Machine-learning estimates, not calculations

* ZnO [P63mc], As migration by the interstitial mechanism, wurtzite, charge +5: ML-r2SCAN migration enthalpy 1.99 eV
* HfZrO4 [Pc], Cd_i in charge state 0, ordered ferroelectric: ML-r2SCAN migration energy 1.32 eV
* garnet Y3Al5O12, interstitial Nb atom [+3]: ML-HSE06 activation energy for migration 1.46 eV
* ZnS [F-43m], interstitial platinum diffusion, zinc-blende, charge +1: ML-estimated r2SCAN migration energy 0.48 eV
* polar orthorhombic HfO2, mobile interstitial Cr with charge +2: ML-r2SCAN rate-limiting migration barrier 2.37 eV
* zinc-blende ZnSe, Cu_Zn + V_Zn complex in the -1 charge state: ML-estimated HSE06 kinetic barrier to long-range diffusion 1.58 eV
* BeO [P63mc], interstitial Ti [+2], wurtzite: ML-estimated HSE06 migration enthalpy 1.51 eV
* fluorite CaF2, interstitial Ga carrying total charge +1: ML-predicted r2SCAN rate-limiting migration barrier 1.1 eV
* Al2O3, mobile interstitial Co, q = +1, θ-phase: surrogate r2SCAN kinetic barrier to long-range diffusion 0.28 eV
* Ga2O3, mobile interstitial He, q = +2, β-phase: ML-HSE06 migration enthalpy 0.96 eV
* GaAs [F-43m], Re migration by the vacancy mechanism, zinc-blende, on Ga's site, paired with a vacancy of Ga, charge +1: ML-estimated HSE06 migration enthalpy 2.43 eV
* AlAs [F-43m], Ga on the Al site paired with a Al vacancy carrying total charge -3, zinc-blende: estimated r2SCAN migration barrier 1.92 eV